Learned estimates of DFT results

NiSnV4O12 (P1) was studied in ML-r²SCAN+U and HSE06, where its largest longitudinal e equals 0.6 C/m². SrCuNi2Cl8 (P2/m) was studied in ML-r²SCAN+U shifted to the HSE06 gap, where its birefringence at long wavelengths equals 0.16.